Machine-learning estimates, not calculations

Re(0001) on top of Al-terminated AlB2(0001) (aluminium diboride type); surrogate r2SCAN+rVV10 (remark: this method has passed no lab check, and failed one on pairs that react); work of separation: 4.14 J m⁻²
triclinic HfZrO4(001) [baddeleyite (001)] grown on tetragonal BiOI(001); surrogate r2SCAN+rVV10; work of separation: 0.21 J m⁻²